Compound  Theory  Remark  Work of separation [J/m²]
Fm$\bar{3}$m KI (100) on a R$\bar{3}$m Bi$_{4}$Se$_{3}$ (0001) substrate  ML-r2SCAN+rVV10  this method failed a lab check  0.24
Fm$\bar{3}$m PbTe (100) on a Pm$\bar{3}$m LaAlO$_{3}$ (110) substrate  ML-r2SCAN+rVV10  this method failed a lab check  0.52
Fm$\bar{3}$m PbSe (100) on a R$\bar{3}$m RbNdS$_{2}$ (10$\bar{1}$4) substrate  ML-r2SCAN+rVV10  this method failed a lab check  0.63
Pnma SrTa$_{2}$O$_{6}$ (001) on a F$\bar{4}$3m GaAs (110) substrate  ML-r2SCAN+rVV10  this method failed a lab check  0.61
Pm$\bar{3}$m ZrRu (100) on a P6$_{3}$/mmc Ta$_{2}$GaC (0001) substrate  ML-r2SCAN+rVV10  this method failed a lab check  5.16
Fm$\bar{3}$m TiC (100) on a Pm$\bar{3}$m CsHgF$_{3}$ (100) substrate  ML-r2SCAN+rVV10  this method failed a lab check  1.89
I4/mmm TiAl3(101) on R-3c Al2O3(0001), fit 2  ML-r2SCAN+rVV10  this method failed a lab check  1.70
Fm$\bar{3}$m Al (110) on a R$\bar{3}$m B$_{6}$As (10$\bar{1}$1) substrate  ML-r2SCAN+rVV10  this method failed a lab check  2.52
P6/mmm ScB$_{2}$ (0001) on a Fd$\bar{3}$m LaPt$_{2}$ (110) substrate  ML-r2SCAN+rVV10  this method failed a lab check  4.36
Fm-3m Li2Te(111) on Pmc21 AlGaN2(100) [wurtzite (11-20)]  ML-r2SCAN+rVV10  this method failed a lab check  0.86
P6$_{3}$/mmc Hf (0001) on a P4$_{2}$/mnm TaO$_{2}$ (100) substrate  ML-r2SCAN+rVV10  this method failed a lab check  3.33
Im-3m Mo(110) on I-42d CuGaS2(101)  ML-r2SCAN+rVV10  this method failed a lab check  2.34
Fm$\bar{3}$m NbN (100) on a Ccce AuSn$_{4}$ (010) substrate  ML-r2SCAN+rVV10  this method failed a lab check  1.14
Ccce AuSn$_{4}$ (010) on an I4/mmm Ca$_{4}$As$_{2}$O (001) substrate  ML-r2SCAN+rVV10  this method failed a lab check  0.84
LiCl (100)/LiCoO2 (10-14) stack  ML-r2SCAN+rVV10  this method failed a lab check  0.73
Fm$\bar{3}$m Al (100) on a Fm$\bar{3}$m CaSe (100) substrate, fit 2  ML-r2SCAN+rVV10  this method failed a lab check  0.53
I4/mmm Na$_{4}$OI$_{2}$ (001) on a Fdd2 Y$_{3}$Ge$_{5}$ (010) substrate  ML-r2SCAN+rVV10  this method failed a lab check  0.44
P6/mmm SrPd$_{5}$ (0001) on an Imma Zn$_{2}$SnO$_{4}$ (001) [spinel (100)] substrate  ML-r2SCAN+rVV10  this method failed a lab check  1.86
Cmcm SnSe(010) on P63/mmc MgMoN2(10-10)  ML-r2SCAN+rVV10  this method failed a lab check  0.92
C2/m ZnV$_{2}$O$_{6}$ (10$\bar{1}$) on a Fm$\bar{3}$m BaO (100) substrate  ML-r2SCAN+rVV10  this method failed a lab check  0.70
Pm$\bar{3}$m Ni$_{3}$Si (110) on a P4$_{2}$/mnm SnO$_{2}$ (110) substrate  ML-r2SCAN+rVV10  this method failed a lab check  2.14
Fm-3m SnTe(100) on R-3m YOF(0001)  ML-r2SCAN+rVV10  this method failed a lab check  0.30
I4/mcm TiSb$_{2}$ (110) on a Pm$\bar{3}$m NdB$_{6}$ (111) substrate  ML-r2SCAN+rVV10  this method failed a lab check  1.50
Co2Si (100)/BaNiO3 (11-20) stack  ML-r2SCAN+rVV10  this method failed a lab check  2.75